Estimates for ideal, clean interfaces

[ML-predicted r2SCAN+rVV10] Fm-3m LaS(100) on I41/amd Sn(110): separation work = 1.26 J/m^2
[ML-predicted r2SCAN+rVV10] Im3̄m Na (100) on Pnnm PtGe₂ (110): separation work = 1.32 J/m^2
[ML-predicted r2SCAN+rVV10] Fd3̄m SrPd₂ (100) on P4/mbm KAlF₄ (001) (remark: this method failed a lab check: work of separation): separation work = 0.78 J/m^2
[ML-predicted r2SCAN+rVV10] Cmcm BaZnOS (010) on I4̄ ZnIn₂Te₄ (001): separation work = 0.46 J/m^2
[ML-predicted r2SCAN+rVV10] Cmcm CrB(010) on Pm-3m TiRe(100): separation work = 5.72 J/m^2
[ML-predicted r2SCAN+rVV10] R32 Ni₃S₂ (101̄1) on I4̄2m Cu₂CdGeTe₄ (001) (remark: this method failed a lab check: work of separation): separation work = 0.64 J/m^2
[ML-predicted r2SCAN+rVV10] Pna21 ZnGeN2(010) on P4/nmm WO3(001): separation work = 0.9 J/m^2
[ML-predicted r2SCAN+rVV10] Pnma PdSi (011) on Fm3̄m HoS (100): separation work = 1.65 J/m^2
[ML-predicted r2SCAN+rVV10] R3̄c LaCuO₃ (112̄0) on P6/mmm YSi₂ (101̄0): separation work = 3.25 J/m^2
[ML-predicted r2SCAN+rVV10] R3̄ Mo₃Te₄ (101̄1) on Pm3̄m LaPd₃ (111): separation work = 1.5 J/m^2
[ML-predicted r2SCAN+rVV10] Pnma PdSi (101) on Pmn2₁ Cu₂MgSiSe₄ (010) (remark: this method failed a lab check: work of separation): separation work = 1.01 J/m^2
[ML-predicted r2SCAN+rVV10] Pnma CoB (110) on P4/nmm AgLaOS (102) (remark: this method failed a lab check: work of separation): separation work = 1.86 J/m^2